Surrogate-model predictions

We ran ML-r²SCAN+rVV10 on a film of cubic LaSb(100) on bcc W(100) and found that its work of separation is 3.2 J/m².
When a film of cubic LaCd(110) on cubic ZrIr3(111) is calculated with ML-r²SCAN+rVV10, the work of separation is 3.3 J/m².
We ran ML-r²SCAN+rVV10 on a film of tetragonal TiSb2(101) on rhombohedral CdCl2(0001) (remark: this method failed a lab check: work of separation) and found that its work of separation is 0.3 J/m².
When a film of cubic BaSnO3(110) on tetragonal AcOCl(001) is calculated with ML-r²SCAN+rVV10, the work of separation is 1.3 J/m².
We ran ML-r²SCAN+rVV10 on Cmcm Nb2B3(010) on P2/c ScTaO4(010) (remark: this method failed a lab check: work of separation) and found that its work of separation is 1.8 J/m².
When a film of monoclinic CoGe(001) on fcc Cu(111) is calculated with ML-r²SCAN+rVV10, the work of separation is 2.9 J/m².
When I-42d CuGaS2(110) on Fd-3m C(100) is calculated with ML-r²SCAN+rVV10, the work of separation is 3.3 J/m².
We ran ML-r²SCAN+rVV10 on CoAl(110)/LiNbO3(11−20) (remark: this method failed a lab check: a work of adhesion's change between two substrates) and found that its work of separation is 1.4 J/m².
We ran ML-r²SCAN+rVV10 on a film of hexagonal Cd(10-10) on orthorhombic Y3Ge4(001) and found that its work of separation is 1.6 J/m².
We ran ML-r²SCAN+rVV10 on a film of fcc Au(100) on B2 HoRh(110) and found that its work of separation is 3 J/m².
When a film of rhombohedral PdCoO2(01-12) on monoclinic Ga2Se3(010) is calculated with ML-r²SCAN+rVV10 (remark: this method failed a lab check: work of separation), the work of separation is 0.8 J/m².
When a film of Td-WTe2(001) on NaCl-type ThGe(100) is calculated with ML-r²SCAN+rVV10, the work of separation is 0.8 J/m².
When Pnma SrRuO3(100) on Fm-3m Pd(111) is calculated with ML-r²SCAN+rVV10, the work of separation is 2.3 J/m².
We ran ML-r²SCAN+rVV10 on a film of cubic ScAl3(111) on orthorhombic CrB(010) and found that its work of separation is 4 J/m².
We ran ML-r²SCAN+rVV10 on a film of δ-NbN(100) on rhombohedral RbNdS2(10-11) (remark: this method failed a lab check: work of separation) and found that its work of separation is 0.5 J/m².
When a film of orthorhombic BaZnOS(010) on sulvanite-type Cu3TaTe4(100) is calculated with ML-r²SCAN+rVV10, the work of separation is 0.5 J/m².
We ran ML-r²SCAN+rVV10 on a film of monoclinic TaS3(10-1) on tetragonal ZrH2(112) and found that its work of separation is 2.2 J/m².
We ran ML-r²SCAN+rVV10 on a film of orthorhombic TiSi(001) on L12 NbRh3(111) and found that its work of separation is 3.8 J/m².
We ran ML-r²SCAN+rVV10 on a film of hexagonal Zr3Al3C5(0001) on tetragonal InGaP2(112) [zincblende (110)] (remark: this method failed a lab check: work of separation) and found that its work of separation is 2 J/m².
We ran ML-r²SCAN+rVV10 on Fd-3m SrPd2(100) on I-4 ZnAl2Se4(001) (remark: this method failed a lab check: work of separation) and found that its work of separation is 2.1 J/m².
We ran ML-r²SCAN+rVV10 on Fd-3m NdPt2(100) on I4/mcm Mo2B(001) and found that its work of separation is 4.2 J/m².
We ran ML-r²SCAN+rVV10 on a film of hexagonal Re(10-10) on orthorhombic AuSn4(010) and found that its work of separation is 2.7 J/m².
We ran ML-r²SCAN+rVV10 on Fm-3m Ir(100) on I4/mcm AgAuF4(100) (remark: this method failed a lab check: work of separation) and found that its work of separation is 2.3 J/m².
When Fm-3m Co2MnGa(110) on I4/mmm Y2BiO2(001) is calculated with ML-r²SCAN+rVV10, the work of separation is 2.7 J/m².